Formula  Method  Remark  Work per unit area to separate the interface into two free surfaces [J/m2]
cubic NaCl(100) deposited on tetragonal RuO2(110)  ML-r2SCAN+rVV10  this method failed a lab check  0.56